Surrogate-model predictions

* monoclinic HfO2 [P21/c, monoclinic], Lu–N complex (Lu_Hf–N_i): ML-estimated hybrid DFT (HSE06) (remark: shallow levels aren't counted) (0/-) acceptor level above the valence band 2.83 eV